Estimates, from a fitted model

For each compound: ML-estimated room-temperature thermal conductivity [W/(m K)]; ML-estimated average atomic volume [Å³ per atom]; ML-estimated linear thermal expansion coefficient [10⁻⁶/K]
HClO₃: 1.6 12.85 47.3
Ba₃GaSb₃: 0.9 37.5 15.8
ScSbO₃: 4.1 15.20 10.2
In0.1Al0.9: 130 17.70 21.4
CoBr3: 1.3 26.4 27.8
Au₀.₀₇₄₄Hf₀.₈₅₅₆Te₂: 1.4 29.4 11.9
Ag₁.₀₈Hg₀.₇₂Se: 0.33 22.4 22.7
Nd2Ge2O7: 2.2 13.26 8.2
CuCo₀.₃₉Sn₁.₆₁S₄: 1.1 20.1 11.8
P63mc BaZrSe3: 0.72 27.8 14.7
Fd3̄m CuCr₀.₈₅Sn₁.₁₅S₄: 1.3 19.13 10.7
NiYSO: 3.8 15.26 12.8
Rb₂BaTe₂: 1.4 47.2 25.2
YNa₃Se₃: 2.0 25.8 22.1
NiAl1.9Cr0.1O4: 7.8 9.50 7.1
Cs₃Ge₂P₅S₁₈: 1.0 27.1 19.9
Gd₂ReS₅: 1.9 20.4 11.0
CaFPbBiSe₃: 0.73 25.3 17.9
Sr₂Hg₃H₃IBr₆: 0.33 26.7 30.6
DyMnSb₂: 10 24.0 14.5
Sr3Os2O7: 5.8 13.34 9.0
Cu₀.₀₉Ag₂.₉₁SnP₇: 1.4 20.0 10.6
Nd₂DyTaSi₂O₁₁: 1.6 12.89 6.6
SrCl₁.₉₂F₀.₀₈: 1.7 27.2 26.2
YbBe2Cd2: 33 18.19 15.4
Hg₃Se₁.₉₂Br₂O₀.₀₈: 0.33 28.8 27.0
YCaMoFe: 8 23.2 13.1
Na₉H₂Ga₃S₈: 1.5 21.2 24.7
LiSc₀.₈₆Lu₀.₁₄F₄: 4.3 11.41 10.4
I4₁/a LiYb₀.₅Sm₀.₅F₄: 2.6 12.13 13.9
Ru₀.₉₉Ir₀.₀₁O₂: 33 10.41 6.1
Nb₃Cr₃Bi₄Pb₄Se₂₂: 0.61 24.7 13.2